Estimated by a model fitted to DFT

Crystal; Method; Remark; Interfacial work of separation [J/m²]
Fm-3m PbSe(111) with a P4/mmm TiAl(001) overlayer; estimated r²SCAN+rVV10; this method failed a lab check: work of separation; 3.19
Fd-3m YIr2(100) with a Pm-3m Cu3Au(100) overlayer; estimated r²SCAN+rVV10; -; 3.89
Pm-3m NdCd(110) on P42/mnm MgF2(100); estimated r²SCAN+rVV10; this method failed a lab check: work of separation; 0.67
Cmcm VB(010) with a Pm-3m NdCd(111) overlayer; estimated r²SCAN+rVV10; -; 3.24
R-3 La4Ti3O12(01-12) on Fddd RuGa2(001); estimated r²SCAN+rVV10; -; 1.14
Pm-3m Ni3Ge(100) on P4/mbm YB4(001); estimated r²SCAN+rVV10; -; 5.01
Fm-3m ScS(100) with a Pm-3m LiTl(100) overlayer; estimated r²SCAN+rVV10; -; 0.75
Pnma GdScO3(100) with a Cc Cu2GeSe3(010) overlayer; estimated r²SCAN+rVV10; -; 1.14
Pm-3m TmIn3(100) with an I4/mcm Fe2B(001) overlayer; estimated r²SCAN+rVV10; -; 3.05
Pm-3m HoTl(111) with a Pm-3m YAg(110) overlayer; estimated r²SCAN+rVV10; -; 1.93
Pmmn Cu3Ge(100) with a Pm-3m YAg(111) overlayer; estimated r²SCAN+rVV10; -; 2.36
Fm-3m HfO2(110) on R-3c Fe2O3(01-12); estimated r²SCAN+rVV10; -; 2.01